At the ML-r2SCAN shifted to the HSE06 gap level, Ca2GaAu3O8 (space group R3m) shows a refractive index for 589 nm light polarised parallel to the c-axis of 2.17.
At the ML-r2SCAN shifted to the HSE06 gap level, lanthanum bismuth fluoride (La2BiF11) (space group Ibam, No. 72) shows a refractive index for 589 nm light polarised parallel to the c-axis of 1.58.
At the ML-r2SCAN shifted to the HSE06 gap level, KRb3Cl4O16 (space group I4/mcm, No. 140) shows a refractive index for 589 nm light polarised parallel to the c-axis of 1.53.
According to ML-r2SCAN shifted to the HSE06 gap, SbO2 (space group I41/a) has a refractive index for 589 nm light polarised parallel to the c-axis of 2.26.
According to ML-r2SCAN+U shifted to the HSE06 gap, sodium palladium fluoride (Na2PdF6) (space group I4/mmm, No. 139) has a refractive index for 589 nm light polarised parallel to the c-axis of 1.66.
According to ML-r2SCAN+U shifted to the HSE06 gap, CsMnAsO4 (space group Pnma, No. 62) has a refractive index for 589 nm light polarised parallel to the c-axis of 1.73.
At the ML-r2SCAN+rVV10 shifted to the HSE06 gap level, CH2N2 (space group Pna21, No. 33) shows a refractive index for 589 nm light polarised parallel to the c-axis of 1.66.
At the ML-r2SCAN+U+rVV10 shifted to the HSE06 gap level, KNaFeBr5 (space group C2/c) shows a refractive index for 589 nm light polarised parallel to the c-axis of 1.90.
At the ML-r2SCAN shifted to the HSE06 gap level, scandium aluminum nitride (ScAl14N15) (space group Cmc21, No. 36) shows a refractive index for 589 nm light polarised parallel to the c-axis of 2.07.
According to ML-r2SCAN+U shifted to the HSE06 gap, magnesium chromium rhodium oxide (MgCrRhO4) (space group Imma, No. 74) has a refractive index for 589 nm light polarised parallel to the c-axis of 2.24.
According to ML-r2SCAN shifted to the HSE06 gap, SrNb2O3(PO4)2 (space group R-3c) has a refractive index for 589 nm light polarised parallel to the c-axis of 1.98.
At the ML-r2SCAN shifted to the HSE06 gap level, lithium aluminum indium hydride (Li2AlIn2H7) (space group Pc, No. 7) shows a refractive index for 589 nm light polarised parallel to the c-axis of 2.61.
At the ML-r2SCAN+rVV10 shifted to the HSE06 gap level, Ra2GeTe4 (space group Pnma, No. 62) shows a refractive index for 589 nm light polarised parallel to the c-axis of 3.25.
At the ML-r2SCAN shifted to the HSE06 gap level, samarium erbium oxide (SmErO3) (space group Pnma, No. 62) shows a refractive index for 589 nm light polarised parallel to the c-axis of 2.02.
At the ML-r2SCAN+U shifted to the HSE06 gap level, Sr2LuMn2AlO7 (space group Ima2, No. 46) shows a refractive index for 589 nm light polarised parallel to the c-axis of 1.95.
At the ML-r2SCAN shifted to the HSE06 gap level, platinum indium tantalum oxide (PtInTaO6) (space group P42nm, No. 102) shows a refractive index for 589 nm light polarised parallel to the c-axis of 2.46.
According to ML-r2SCAN+rVV10 shifted to the HSE06 gap, TlV3O6(TiO3)2 (space group Imm2, No. 44) has a refractive index for 589 nm light polarised parallel to the c-axis of 2.30.
According to ML-r2SCAN+rVV10 shifted to the HSE06 gap, thallium neptunium sulfide (Tl2NpS6) (space group P21, No. 4) has a refractive index for 589 nm light polarised parallel to the c-axis of 3.07.
At the ML-r2SCAN shifted to the HSE06 gap level, calcium bismuth iridium oxide (Ca2BiIrO6) (space group R-3, No. 148) shows a refractive index for 589 nm light polarised parallel to the c-axis of 2.10.
According to ML-r2SCAN shifted to the HSE06 gap, KSeH6 (space group R-3m, No. 166) has a refractive index for 589 nm light polarised parallel to the c-axis of 1.69.
At the ML-r2SCAN+rVV10 shifted to the HSE06 gap level, Rb2AgPbBr5 (space group Cmc21) shows a refractive index for 589 nm light polarised parallel to the c-axis of 1.99.
According to ML-r2SCAN shifted to the HSE06 gap, KCaCuH4 (space group P21/m) has a refractive index for 589 nm light polarised parallel to the c-axis of 1.97.
At the ML-r2SCAN+U shifted to the HSE06 gap level, GaGeMoO6 (space group P42nm, No. 102) shows a refractive index for 589 nm light polarised parallel to the c-axis of 2.47.
At the ML-r2SCAN shifted to the HSE06 gap level, HIn(SO4)2 (space group R-3) shows a refractive index for 589 nm light polarised parallel to the c-axis of 1.65.